Surrogate-model predictions

formula & theory & remark & work of separation [J/m²] \\
\hline
F-43m GaSb(111)B on Fm-3m PbS(111) & surrogate r2SCAN+rVV10 & - & 0.9 \\
BaB2Se6(001) [Cmce] on a Rb2Se(110) [Fm-3m] substrate & surrogate r2SCAN+rVV10 & - & 0.3 \\
Bi2Al4O9(001) [Pbam] on a NaHoS2(10-14) [R-3m] substrate & surrogate r2SCAN+rVV10 & - & 0.6 \\
YZn(110) [Pm-3m] on a La2SiO5(100) [P21/c] substrate & surrogate r2SCAN+rVV10 & this method failed a lab check: work of separation & 1.4 \\
Im-3m Li(111) on R-3c NaNO3(0001) & surrogate r2SCAN+rVV10 & this method failed a lab check: work of separation & 2.3 \\
TaO2(100) [P42/mnm] on a V3Sb(110) [Pm-3n] substrate & surrogate r2SCAN+rVV10 & - & 3.1 \\
Ti5Se4(100) [I4/m] on a Nb2Se3(10-1) [P21/m] substrate & surrogate r2SCAN+rVV10 & - & 0.8 \\
PrHg(100) [Pm-3m] on a SrCuAs(10-10) [P63/mmc] substrate & surrogate r2SCAN+rVV10 & this method failed a lab check: work of separation & 1.6 \\
CuAlTe2(001) [I-42d] on a RbSmO2(0001) [R-3m] substrate & surrogate r2SCAN+rVV10 & - & 0.5 \\
Nb6C5(110) [C2/m] on a Ta2C(0001) [P-3m1] substrate & surrogate r2SCAN+rVV10 & - & 4.5 \\
IrO2(110) [P42/mnm] on a TiB(001) [Pnma] substrate & surrogate r2SCAN+rVV10 & - & 6.5 \\
LaRu2(100) [Fd-3m] on a Ba3GeO(010) [Pnma] substrate & surrogate r2SCAN+rVV10 & this method failed a lab check: work of separation & 1.4 \\